Estimated by a model fitted to DFT

Li on the Hf site neighboring a Ni interstitial defect in baddeleyite-type HfO2 was studied in ML-predicted HSE06, where its complex binding energy (positive = bound) for neutral pair from neutral constituents equals 5.9 eV.

Within ML-HSE06, Ag_{i} migration in β-Si3N4 (+2 charge state) is found to have a migration barrier of 0.22 eV.

Cl on the O site neighboring F on the O site in rhombohedral perovskite LaAlO3 was studied in ML-estimated HSE06, where its complex binding energy (positive = bound) for neutral pair from neutral constituents equals 0.14 eV.

Vacancy-mediated N diffusion on the O sublattice in β-Ga2O3 (+3 charge state) was studied in surrogate HSE06, where its migration barrier equals 2.08 eV.

Within ML-predicted HSE06, N on the O site neighboring Se on the O site in bixbyite Y2O3 is found to have a complex binding energy (positive = bound) for (N_{O}–Se_{O})^3+ formed from N_{O}^2+ + Se_{O}^1+ of 1.47 eV.

Within ML-predicted HSE06, Sn on Zr's site next to a vacancy of Zr in monoclinic ZrO2 (space group P21/c) (remark: shallow levels aren't counted) is found to have a (0/1-) charge transition level above the VBM of 1.88 eV.

La on the B site neighboring Ti on the B site in h-BN was studied in surrogate HSE06, where its complex binding energy (positive = bound) for (La_{B}–Ti_{B})^1+ formed from La_{B}^0 + Ti_{B}^1+ equals 0.96 eV.

C on O's site next to interstitial H in wurtzite ZnO (space group P63mc) was studied in surrogate HSE06, where its complex binding energy (positive = bound) for (C_{O}–H_{i})^1+ formed from C_{O}^0 + H_{i}^1+ equals 0.46 eV.

Within estimated HSE06, Fe on Ge's site next to S on O's site in rutile GeO2 (space group P42/mnm) is found to have a complex binding energy (positive = bound) for (Fe_{Ge}–S_{O})^3+ formed from Fe_{Ge}^1+ + S_{O}^2+ of 1.29 eV.

Sc migration by the interstitial mechanism in Y3Al5O12 (space group Ia-3d) (garnet, charge +3) was studied in ML-estimated r²SCAN, where its migration barrier equals 1.08 eV.

Within ML-estimated HSE06, Ag on the Si site neighboring Al on the Si site in 4H-SiC is found to have a complex binding energy (positive = bound) for neutral pair from neutral constituents of 0.52 eV.

B on In's site next to Hf on Ga's site in InGaZnO4 (space group P2/m) (an ordered alloy) was studied in surrogate HSE06, where its complex binding energy (positive = bound) for (B_{In}–Hf_{Ga})^2+ formed from B_{In}^1+ + Hf_{Ga}^1+ equals 0.06 eV.